Estimates for ideal, clean interfaces

Q: What does estimated r²SCAN+rVV10 give for P2/c ScNbO4(010) on F-43m BeSe(110)?
A: The work of separation is 0.9 J/m².

Q: What does estimated r²SCAN+rVV10 give for cubic Co2MnGa(110) covered by ζ-Fe2N-type V2C(110)?
A: The work of separation is 4.5 J/m².

Task: estimate the estimated r²SCAN+rVV10 result for cubic Mo3Ge(111) covered by cubic Laves phase PrMg2(111).
Answer: work of separation 3.2 J/m²

Q: What does estimated r²SCAN+rVV10 give for cubic C(110) covered by hexagonal CrSi2(10-10)?
A: The work of separation is 4.5 J/m².

Q: What does estimated r²SCAN+rVV10 give for hexagonal AgCoO2(0001) covered by tetragonal Mo5Ge3(110) (remark: this method failed a lab check: work of separation)?
A: The work of separation is 2.5 J/m².

Task: estimate the estimated r²SCAN+rVV10 result for cubic ScPd3(100) covered by tetragonal YSi2(101).
Answer: work of separation 3.4 J/m²

Task: estimate the estimated r²SCAN+rVV10 result for zinc-blende BN(111)B covered by hexagonal Ta3AlC2(0001) (remark: this method failed a lab check: work of separation).
Answer: work of separation 3.2 J/m²

Q: What does estimated r²SCAN+rVV10 give for hexagonal BeO(11-20) covered by D03 LaMg3(111) (remark: this method failed a lab check: work of separation)?
A: The work of separation is 0.7 J/m².

Q: What does estimated r²SCAN+rVV10 give for cubic ZnGa2O4(100) covered by cubic Yb(100) (remark: this method failed a lab check: work of separation)?
A: The work of separation is 3 J/m².

Q: What does estimated r²SCAN+rVV10 give for α-NdB3O6(10-1) covered by orthorhombic perovskite SrNbO3(010) (remark: this method failed a lab check: work of separation)?
A: The work of separation is 1.5 J/m².

Task: estimate the estimated r²SCAN+rVV10 result for hexagonal Mg(0001) covered by cubic Ir(111).
Answer: work of separation 3.6 J/m²

Task: estimate the estimated r²SCAN+rVV10 result for cubic HgF2(100) covered by cubic HfN(100) (remark: this method failed a lab check: work of separation).
Answer: work of separation 4.1 J/m²

Task: estimate the estimated r²SCAN+rVV10 result for Co-terminated CoSi(111) (FeSi type) with an In(101) overlayer (remark: this method has passed no lab check, and failed one on pairs that react).
Answer: work of separation 2 J/m²

Task: estimate the estimated r²SCAN+rVV10 result for P6/mmm NbAu2(11-20) on Pm-3m Pd3Sn(100).
Answer: work of separation 3.7 J/m²

Task: estimate the estimated r²SCAN+rVV10 result for cubic InAs(100) covered by FeB-type TiB(001) (remark: this method failed a lab check: work of separation).
Answer: work of separation 2.7 J/m²

Task: estimate the estimated r²SCAN+rVV10 result for P63/mmc Re(10-10) on Fd-3m Ge(111) (remark: this method failed a lab check: work of separation).
Answer: work of separation 3.1 J/m²

Q: What does estimated r²SCAN+rVV10 give for tetragonal AlInAs2(100) [zincblende (110)] covered by pyrite-type PdAs2(100) (remark: this method failed a lab check: work of separation)?
A: The work of separation is 1.3 J/m².

Task: estimate the estimated r²SCAN+rVV10 result for trigonal TiS2(0001) covered by cubic NbO(100) (remark: this method failed a lab check: work of separation).
Answer: work of separation 2.2 J/m²

Q: What does estimated r²SCAN+rVV10 give for cubic BaO(100) covered by tetragonal TiSb2(110) (remark: this method failed a lab check: work of separation)?
A: The work of separation is 0.6 J/m².

Q: What does estimated r²SCAN+rVV10 give for rhombohedral ZnPtF6(01-12) covered by CsCl-type YAg(110) (remark: this method failed a lab check: work of separation)?
A: The work of separation is 5.6 J/m².

Task: estimate the estimated r²SCAN+rVV10 result for D03-ordered Fe3Al(110) covered by orthorhombic CuTe(001).
Answer: work of separation 1.2 J/m²

Q: What does estimated r²SCAN+rVV10 give for L-Mg2NF(101) covered by rhombohedral CaPtF6(01-12)?
A: The work of separation is 1.1 J/m².

Q: What does estimated r²SCAN+rVV10 give for orthorhombic perovskite YScO3(100) covered by cubic CoAl(110) (remark: this method failed a lab check: work of separation)?
A: The work of separation is 1.4 J/m².

Q: What does estimated r²SCAN+rVV10 give for cubic CdTe(100) covered by tetragonal MgH2(100)?
A: The work of separation is 0.5 J/m².